Estimates, from a fitted model

# ML-estimated volume per atom [Å³/atom]
LaBr3O9: 15.74
La10Au5Br4: 29.0
Rb2TbAgBr6: 34.2
LaBa2: 53.1
NaI0.75Br0.25: 32.4
Zr3In2Te5Se4: 28.6
CoH4N2Cl2SC6: 13.61
K2B6N5H4Br: 13.38
Mg2CuNiSn2: 18.99
Nd2Cd3Cu9P7: 16.30
Yb2Te2Se2O13: 14.44
TbSn4HO9: 12.47
Ga3.89SnN2: 15.86
KSmSe2O7: 15.43
SrLi2: 33.1
Sb3MoAs3Se4S: 24.1
LiMoP2O8: 12.47
Gd0.95Ce0.05Si2Pt2: 17.17
Sr3Cr3Mo3.97W0.03O16 (space group P-1): 12.55
Cd2Au: 20.9
Cs4Mo5Cu4Se2O23: 17.31
Rb3La10N4Cl21: 26.6
CeBrO: 21.3
Sr2CaAl2CuF14: 12.83